Approximate values from a learned model for known or invented materials:

We ran ML-DFT-r2SCAN on Ag2In in I4/mmm, no. 139 and found that its net spin moment is 0.000 Bohr magnetons per atom.

We ran ML-DFT-r2SCAN on Al2O13P4 in C2/c, no. 15 and found that its net spin moment is 0.000 Bohr magnetons per atom.

When F5K2OV in Cm, no. 8 is calculated with ML-DFT-r2SCAN, the net spin moment is 0.000 Bohr magnetons per atom.

We ran ML-DFT-r2SCAN on Y2RhIr4B4 in Fmmm and found that its net spin moment is 0.000 Bohr magnetons per atom.

We ran ML-DFT-r2SCAN on F17GaRb4Te2 in Imm2, no. 44 and found that its net spin moment is 0.000 Bohr magnetons per atom.

We ran ML-r²SCANh on lanthanum hafnium oxide in P21/c, no. 14 and found that its net spin moment is 0.000 Bohr magnetons per atom.

When STe in P3121, no. 152 is calculated with ML-DFT-r2SCAN, the net spin moment is 0.000 Bohr magnetons per atom.

When F8PdZr in Cm, no. 8 is calculated with ML-r²SCAN+rVV10, the net spin moment is 0.000 Bohr magnetons per atom.